# Output of a DFT surrogate for known or invented materials

- (010)-oriented KLuZnSe3 surface (No. 63), from the bulk band edges: ML-r2SCAN+rVV10 ionization potential (IP) 3.44 eV
- InGaP2 (I-42d), Ge on P's site: ML-HSE06 (remark: further charges may be stable) charge-state transition level (0/-1) referenced to the VBM 0.38 eV
- (100)-oriented Zr2In2Ag9Pd3Au3 surface (No. 141): ML-BEEF-vdW, on RPBE's structures BEEF-vdW hydrogen adsorption energy E_ads -0.14 eV
- F-43m CdSe(110) on P63mc AlN(10-10), fit 2: ML-r2SCAN+rVV10 (remark: this method failed a lab check) separation work 0.95 J/m2
- ordered Ga0.75Al0.25N (No. 8): ML-r2SCAN r2SCAN-BTE orientationally averaged lattice thermal conductivity at 300 K in the isotopically pure limit 154 W/m·K
- platinum (No. 229), Hf at infinite dilution: ML-r2SCAN E_sol relative to the pure solute element -4.53 eV
- crystalline Zr3WC4/a-HfSiO4 stack: ML-r2SCAN (remark: a learned potential made the glass; this method failed a lab check) effective work function (EWF) 4.25 eV
- (10-12)-oriented Ra2PbTiO6 surface (No. 164): ML-r2SCAN ionization potential (IP) 5.35 eV